Rough figures, taken from calculations and perturbed at random

monoclinic HfO₂, substitutional scandium on the hafnium site next to substitutional scandium on the hafnium site by approximate HSE06 → transition level ε(0/−2) measured from the VBM 1.43 eV